1. W-B-Ta glass (29 at.% B and 14 at.% Ta, balance W): ML-r2SCAN (remark: a learned potential made the glass; the modulus is about 15% above a fully relaxed glass's) Young's modulus 276 GPa